Surrogate-model predictions

According to ML-estimated r2SCAN+rVV10, the Ni (001)/Ni$_{2}$Si (101) interface (remark: this method has passed no lab check, and failed one on pairs that react) has an interfacial work of separation of 4.44 J m⁻².
According to ML-estimated r2SCAN+rVV10, body-centered cubic V (110) grown on tetragonal RbN$_{3}$ (001) (remark: this method failed a lab check: work of separation) has an interfacial work of separation of 2.58 J m⁻².
At the ML-estimated r2SCAN+rVV10 level, P63/mmc Co(10-11) on Pnma Ir3Si4(100) shows an interfacial work of separation of 3.83 J m⁻².
According to ML-estimated r2SCAN+rVV10, Cmmm Ta5B6(010) on Im-3m Cr(111) has an interfacial work of separation of 4.88 J m⁻².
At the ML-estimated r2SCAN+rVV10 level, P213 CoSi(111) on P63/mmc Ti3AlC2(0001) shows an interfacial work of separation of 5.01 J m⁻².
According to ML-estimated r2SCAN+rVV10, full-Heusler Co$_{2}$FeAl (111) grown on monoclinic SrAl$_{4}$O$_{7}$ (100) (remark: this method failed a lab check: work of separation) has an interfacial work of separation of 0.74 J m⁻².
According to ML-estimated r2SCAN+rVV10, the Sc (0001)/BaO (110) interface (remark: this method failed a lab check: a work of adhesion's change between two substrates) has an interfacial work of separation of 2.13 J m⁻².
At the ML-estimated r2SCAN+rVV10 level, hexagonal Ti$_{2}$GaC (0001) grown on rhombohedral MgB$_{9}$N (0001) (remark: this method failed a lab check: work of separation) shows an interfacial work of separation of 3.69 J m⁻².
At the ML-estimated r2SCAN+rVV10 level, Fm-3m SnTe(110) on P-3m1 Sm2O2Se(01-11) shows an interfacial work of separation of 0.31 J m⁻².
At the ML-estimated r2SCAN+rVV10 level, D03 LaMg$_{3}$ (110) grown on tetragonal ZnGa$_{2}$Se$_{4}$ (100) (remark: this method failed a lab check: work of separation) shows an interfacial work of separation of 1.37 J m⁻².
According to ML-estimated r2SCAN+rVV10, hexagonal Zr (0001) grown on defect chalcopyrite ZnIn$_{2}$Se$_{4}$ (001) (remark: this method failed a lab check: work of separation) has an interfacial work of separation of 2.95 J m⁻².
According to ML-estimated r2SCAN+rVV10, hexagonal TaB$_{2}$ (0001) grown on A15 W (111) has an interfacial work of separation of 5.7 J m⁻².
At the ML-estimated r2SCAN+rVV10 level, P4/nmm ZrS(001) on Pnma TiSi(210) shows an interfacial work of separation of 1.18 J m⁻².
According to ML-estimated r2SCAN+rVV10, cubic MgAu (110) grown on tetragonal AuI (001) (remark: this method failed a lab check: work of separation) has an interfacial work of separation of 0.39 J m⁻².
At the ML-estimated r2SCAN+rVV10 level, R-3m CaCN2(11-20) on P3121 AlPO4(0001) shows an interfacial work of separation of 1.48 J m⁻².
According to ML-estimated r2SCAN+rVV10, Cmcm FeAl6(001) on I4/mcm Mo5Ge3(110) has an interfacial work of separation of 3.32 J m⁻².
At the ML-estimated r2SCAN+rVV10 level, Fm-3m Pt(110) on Immm Na2PtO2(010) (remark: this method failed a lab check: work of separation) shows an interfacial work of separation of 1.68 J m⁻².
At the ML-estimated r2SCAN+rVV10 level, MgCu2-type YPt$_{2}$ (100) grown on kesterite-type Cu$_{2}$ZnSnS$_{4}$ (100) (remark: this method failed a lab check: work of separation) shows an interfacial work of separation of 2.99 J m⁻².
According to ML-estimated r2SCAN+rVV10, Pm-3m Sc3InN(110) on P42/mnm ZnF2(110) (remark: this method failed a lab check: work of separation) has an interfacial work of separation of 2.28 J m⁻².
At the ML-estimated r2SCAN+rVV10 level, orthorhombic YGe$_{3}$ (010) grown on hexagonal FeSn (10$\bar{1}$0) shows an interfacial work of separation of 1.83 J m⁻².
According to ML-estimated r2SCAN+rVV10, tetragonal MoSi$_{2}$ (001) grown on rhombohedral ZnSnO$_{3}$ (11$\bar{2}$0) (remark: this method failed a lab check: work of separation) has an interfacial work of separation of 2.76 J m⁻².
At the ML-estimated r2SCAN+rVV10 level, Fm-3m CoSi2(110) on Pm-3m LaSn3(110) shows an interfacial work of separation of 1.96 J m⁻².
At the ML-estimated r2SCAN+rVV10 level, cubic CdS (110) grown on tetragonal Ba$_{2}$CaWO$_{6}$ (112) shows an interfacial work of separation of 0.78 J m⁻².
At the ML-estimated r2SCAN+rVV10 level, R-3m Sb2Te3(0001) on P4/nmm SrTiN2(001) shows an interfacial work of separation of 0.6 J m⁻².
At the ML-estimated r2SCAN+rVV10 level, tetragonal Hf$_{2}$Si (211) grown on tetragonal TiSb$_{2}$ (101) shows an interfacial work of separation of 2.79 J m⁻².
At the ML-estimated r2SCAN+rVV10 level, hexagonal Ti$_{2}$GaC (10$\bar{1}$0) grown on cubic ZnTe (110) (remark: this method failed a lab check: work of separation) shows an interfacial work of separation of 0.84 J m⁻².
At the ML-estimated r2SCAN+rVV10 level, face-centered cubic Al (100) grown on palmierite-type Ba$_{3}$V$_{2}$O$_{8}$ (01$\bar{1}$5) (remark: this method failed a lab check: work of separation) shows an interfacial work of separation of 0.9 J m⁻².
At the ML-estimated r2SCAN+rVV10 level, CrSi2-type TaGe$_{2}$ (10$\bar{1}$0) grown on monoclinic TaS$_{3}$ (10$\bar{2}$) shows an interfacial work of separation of 1.24 J m⁻².
According to ML-estimated r2SCAN+rVV10, CuAu-type NbIr (101) grown on B3 AlSb (111)A (remark: this method failed a lab check: work of separation) has an interfacial work of separation of 2.58 J m⁻².
At the ML-estimated r2SCAN+rVV10 level, Pnma IrGe(011) on I4/mmm Gd2BiO2(001) shows an interfacial work of separation of 2.71 J m⁻².
At the ML-estimated r2SCAN+rVV10 level, Ibam Ba2ZnAs2(010) on Pm-3m BaZrO3(100) shows an interfacial work of separation of 0.73 J m⁻².
At the ML-estimated r2SCAN+rVV10 level, cubic ScPt$_{3}$ (110) grown on B1 LaBi (100) shows an interfacial work of separation of 2.64 J m⁻².